rhombohedral silver bismuth selenide Ag3BiSe3 (space group R3c) was studied in ML-r²SCAN+rVV10, where its hole effective mass mp* equals 0.4 mₑ. the junction between YScO3 and BiInO3 grown on KTa0.25Nb0.75O3(001) was studied in an ML model of a dielectric-dependent hybrid with spin–orbit coupling (remark: this method failed a lab check), where its valence band offset Ev(YScO3) − Ev(BiInO3) equals -0.9 eV. A C substitutional on As in monoclinic As8Mg3Si6 (space group P21/m) (at the allowed chemical potentials that minimize its formation energy) was studied in ML-r²SCAN with HSE06 band edges (remark: further charges may be stable), where its E_form (EF at midgap) equals 1.7 eV. Within ML-r2SCAN meta-GGA, La2Ti18Co5Pd3 (space group P-6m2) is found to have a predicted band gap Eg of 0.0 eV. Within ML-HSE06 hybrid DFT, cubic BaInO6RbW (space group F-43m) is found to have a predicted band gap Eg of 4.7 eV. the ZnF2(110) (P42/mnm)/MgGeAs2(001) (I-42d) heterojunction was studied in ML-r²SCAN+rVV10 with HSE06 band edges, where its valence band offset Ev(ZnF2) − Ev(MgGeAs2) equals -4.5 eV. the junction between Ga0.1875In0.8125As and In0.8125Al0.1875As0.625Sb0.375 grown on InP(001) was studied in ML-HSE06 with spin–orbit coupling (remark: this method failed a lab check), where its conduction band offset Ec(In0.8125Al0.1875As0.625Sb0.375) − Ec(In0.8125Ga0.1875As) equals 0.4 eV. amorphous Al2O3 with an AlY overlayer, with 7 O/nm² at the interface was studied in ML-r2SCAN meta-GGA (remark: a learned potential made the glass; this method failed a lab check), where its EWF equals 3.3 eV. A Pd interstitial defect in hexagonal cadmium selenide CdSe (space group P63mc) was studied in an ML model of the study of a defect (r²SCAN, against HSE06's band edges) (remark: further charges may be stable), where its E_f(defect) at EF = (EV + EC)/2 for the most favorable chemical potentials equals 1.4 eV. Sb on Sn's site in ZnSnNP (space group I212121) (in the growth that favours it most) was studied in ML-r²SCAN with HSE06 band edges (remark: further charges may be stable), where its E_form (EF at midgap) equals 0.9 eV. Within ML-HSE06 hybrid DFT, a Cr substitutional on Hf in rhombohedral hafnium sulfide HfS2 (space group R-3m) (remark: further charges may be stable) is found to have a (-/0) level relative to the valence band maximum of 0.4 eV. Within ML-r²SCAN+rVV10 with HSE06 band edges, a NiAl(110) coating on ZrO2-terminated BaZrO3(001) is found to have a Schottky barrier height for electrons of 1.5 eV.